Estimates, from a fitted model

ML-estimated band gap E_g [electron volts]:
EuYCuS3 (space group Pnma) = 1.88
LiGa0.4Al0.6Te2 = 2.33
Al1 O6 Sc3 (space group R3̄) = 6.24
Zn₀.₉₆Cu₀.₀₄Fe₂O₄ = 1.87
Bi6 Cu3 I1 O10 = 1.84
Ga3 Tb1 Te6 = 0.69
Al₀.₆₄In₀.₁₃Ga₀.₀₉₂Zn₀.₁₃₈N = 3.94
Pd9 S25 Sn7 = 1.42
Cd1 Cs2 Te4 Zr1 = 1.82
KLa(TeO4)2 = 3.48
Cd2IN = 2.06
SrCu3Mn4O12 = 0.77
Ba2ZnGe2S7 = 3.25
C1 Na3 S3 = 3.38
Dy1 Nd1 O8 V2 = 3.53
Cd₀.₅Ca₁.₅NF = 2.74
Ho₃Ga₄.₉₂Fe₀.₀₈O₁₂ (space group Ia3̄d) = 4.25
IrH8N4I2 = 2.24
PbS₀.₅O₀.₅ = 1.13
TlSb₀.₇₅As₀.₂₅Se₂ (space group P2₁) = 0.99
Ba15 Hf1 Ni1 O21 Sr3 = 3.08
Br1 S1 Ti1 = 1.53
Sr2LaNbO6 = 3.99
Ag₀.₉Au₀.₁CuHgGeTe₄ = 0.45